Values estimated by a neural network for materials that may not exist.

Al4ZnAs4Po in No. 160 by ML-r²SCAN => maximum phonon wavenumber 395 1/cm
Mn(TeO2)2(AsF6)2 in P21 by ML-r²SCAN+U => maximum phonon wavenumber 919 1/cm
MgBi2Te4 in P-42m by ML-r²SCAN+rVV10 => maximum phonon wavenumber 261 1/cm
TcIn2CoO6 in No. 146 by ML-r²SCAN+U => maximum phonon wavenumber 667 1/cm
PdIn2 in I4/mcm by ML-r²SCAN => maximum phonon wavenumber 185 1/cm
GaAgTeSe in No. 24 by ML-r²SCAN+rVV10 => maximum phonon wavenumber 247 1/cm
AlLaGe3 in No. 194 by ML-r²SCAN => maximum phonon wavenumber 318 1/cm
Tl9PI2O12 in No. 82 by ML-r²SCAN => maximum phonon wavenumber 941 1/cm
Ag7Rh in No. 225 by ML-r²SCAN => maximum phonon wavenumber 180 1/cm
NiMgB2O5 in No. 2 by ML-r²SCAN+U => maximum phonon wavenumber 1533 1/cm
Mg2Sm3Na3P12O38 in No. 14 by ML-r²SCAN => maximum phonon wavenumber 1338 1/cm
NaLi6B2O6F in No. 62 by ML-r²SCAN => maximum phonon wavenumber 1399 1/cm